Machine-learning estimates for materials that may not exist (not simulated directly)

Within ML-DFT (r2SCAN), Pa4NpO10 (R-3m) is found to have a spin polarization P of the electric current of 97 %. BaMnIrS6 (P312) was studied in ML-DFT (r2SCAN), where its spin polarization P of the electric current equals 87 %. orthorhombic Ti-Co-Ni-Ga compound TiCoNiGa (Pmmm) was studied in ML-DFT (r2SCAN), where its spin polarization P of the electric current equals 74 %. Mo3ZrS6 (R3) was studied in ML-DFT (r2SCAN), where its spin polarization P of the electric current equals 19 %. orthorhombic Ca2Cu2Si8Ir6Pt5 (Pmm2) was studied in ML-DFT (r2SCAN), where its spin polarization P of the electric current equals 7 %. cubic Zr-V-Sc compound ZrVSc4 (F-43m) was studied in ML-DFT (r2SCAN), where its spin polarization P of the electric current equals -13 %. tetragonal Ru-Pd-Bi compound RuPd2Bi (P4/mmm) was studied in ML-DFT (r2SCAN), where its spin polarization P of the electric current equals 18 %. monoclinic VBiSb4 (vanadium bismuth antimonide) (Cm) was studied in ML-DFT (r2SCAN), where its spin polarization P of the electric current equals -6 %. monoclinic Co-Rh-Pd compound Co3Rh7Pd2 (C2/m) was studied in ML-DFT (r2SCAN), where its spin polarization P of the electric current equals 2 %. monoclinic K2AgMnBr6 (potassium silver manganese bromide) (P21/c) was studied in ML-r2SCAN+U+rVV10, where its spin polarization P of the electric current equals 100 %. cubic Nb-Fe-Cr-Mn compound NbFeCrMn (F-43m) was studied in ML-DFT (r2SCAN), where its spin polarization P of the electric current equals 41 %. Within ML-DFT (r2SCAN), tetragonal MgNi9Sb2 (magnesium nickel antimonide) (P4/mmm) is found to have a spin polarization P of the electric current of 25 %. Within ML-DFT (r2SCAN), tetragonal Zn-Mn-Ga compound Zn2MnGa (I4/mmm) is found to have a spin polarization P of the electric current of 44 %. Within ML-DFT (r2SCAN), HfTiNiIn (P4mm) is found to have a spin polarization P of the electric current of 0 %. Gd10Au3As3 (P-62m) was studied in ML-DFT (r2SCAN), where its spin polarization P of the electric current equals 13 %. CaCrN3 (Cmcm) was studied in ML-DFT (r2SCAN), where its spin polarization P of the electric current equals 79 %.